* RaHgO2 (space group R-3m): ML-DFT-r2SCAN electron density of states mass 0.69 m_e
* monoclinic C18H16N2S2 (space group No. 14), antisite nitrogen on the sulfur sublattice: ML-r2SCAN with HSE06 band edges (remark: further charges may be stable) transition level below conduction band (0/-1) 1.55 eV
* Tl4TcO5 (space group P21/m): ML-DFT-r2SCAN hole density of states mass 5.3 m_e
* Li3KCd2Cl8 (space group P-3m1): ML-r2SCAN+rVV10 density 2.52 g/cm³
* monoclinic SnV2MgO8 (space group No. 12): ML-r2SCAN+SOC conduction spin splitting coefficient α 0.0000 eV Å
* tetragonal Y2Na (space group No. 129): ML-DFT-r2SCAN cohesive energy 3.01 eV/atom
* I-4 Cu2ZnSnS4(100) on I4/mcm Ba3SiO5(001): ML-r2SCAN+rVV10 with HSE06 band edges conduction offset (film less substrate) -3.36 eV
* Th14As9Pd6S11 (space group R-3m): ML-r2SCAN+rVV10 cohesive energy 6.15 eV/atom